Machine-learning estimates, not calculations

With ML-predicted r2SCAN+rVV10, we obtain for Pm-3n V3Sn(100) on R-3m BaGeF6(10-10) (remark: this method failed a lab check: work of separation) a work of separation W_sep of 0.87 J/m². With ML-predicted r2SCAN+rVV10, we obtain for a film of hexagonal LaSeF(0001) on hexagonal CaAgP(10-10) a work of separation W_sep of 1.84 J/m². With ML-predicted r2SCAN+rVV10, we obtain for a film of orthorhombic SrH2(100) on orthorhombic BaZnOS(011) a work of separation W_sep of 0.82 J/m². With ML-predicted r2SCAN+rVV10, we obtain for a film of trigonal Ni2In3(0001) on hexagonal PbI2(0001) (remark: this method failed a lab check: work of separation) a work of separation W_sep of 0.31 J/m². With ML-predicted r2SCAN+rVV10, we obtain for a film of monoclinic Ir4Si5(001) on cubic BaZrO3(100) (remark: this method failed a lab check: work of separation) a work of separation W_sep of 1.96 J/m². With ML-predicted r2SCAN+rVV10, we obtain for a film of tetragonal Ir3Si(001) on rhombohedral NiS(11-20) a work of separation W_sep of 2.71 J/m². With ML-predicted r2SCAN+rVV10, we obtain for a film of orthorhombic ScSi(010) on monoclinic Al2O3(100) (remark: this method failed a lab check: work of separation) a work of separation W_sep of 0.7 J/m². Calculations on R-3m KErS2(10-11) on R-3m Bi2Se3(0001) with ML-predicted r2SCAN+rVV10 yield a work of separation W_sep of 0.23 J/m².